At the ML-r2SCAN level, Chevrel-phase KMo6S8 shows a magnetic moment of 0.00 μB/atom.
According to ML-r2SCAN, Ba3Nb5O14N (space group P-1, no. 2) has a magnetic moment of 0.00 μB/atom.